ML-DFT-r2SCAN predicts that CuMo/amorphous ZrO2, interfacial oxygen 7 nm⁻² (remark: a learned potential made the glass; this method failed a lab check) has an effective work function of 4.7 eV.
ML-r²SCAN+rVV10 predicts that ScAl2BiI12 (space group No. 85) has a shear modulus G of 6 GPa.